These calculated values have been blurred a little, so none is exact

formula & system & method & remark & thermodynamic charge transition level (+2/0) from the valence band [eV] \\
\hline
m-HfO2 & Al on the Hf site paired with Al at a Hf site & approximate HSE06 & the host may rearrange around Al_Hf–Al_Hf(+2); a lower state of Al_Hf–Al_Hf(+2) may be missing & 0.4 \\